Estimated by a model fitted to DFT

Within ML-predicted r2SCAN, Mo-site Hf with an adjacent Mo vacancy in bcc Mo is found to have an energy barrier for diffusion (excluding formation) of 1.57 eV.
Migration of interstitial Fe in ZnSe (F-43m) (zinc-blende, charge +1) was studied in ML-HSE06, where its activation energy for migration equals 0.36 eV.
Within surrogate r2SCAN, Fe on W moving with a neighbouring V_W in bcc W is found to have a kinetic barrier to long-range diffusion of 1.9 eV.
The interstitial Fe atom with charge +3 in YOF (rhombohedral) was studied in ML-predicted r2SCAN, where its rate-limiting migration barrier equals 2.28 eV.
Ba_Ga–V_Ga pair in the -4 charge state in Ga2O3 (C2/m) (β-phase) was studied in estimated r2SCAN, where its rate-limiting migration barrier equals 2.43 eV.
Interstitial vanadium diffusion in S<sub>2</sub>W (P6<sub>3</sub>/mmc) (bulk 2H, neutral charge state) was studied in estimated r2SCAN meta-GGA, where its migration barrier equals 1.46 eV.
The S_O-Ta_Ti complex in rutile TiO2 was studied in ML-HSE06 (remark: shallow levels aren't counted), where its transition level above valence band (+5/+3) equals 1.25 eV.
A nearest-neighbor pair of a Mg atom occupying a Si site and C in place of one Si atom in β-Si3N4 was studied in estimated HSE06 (remark: shallow levels aren't counted), where its ε(+1/0) referenced to the valence band edge equals 0.38 eV.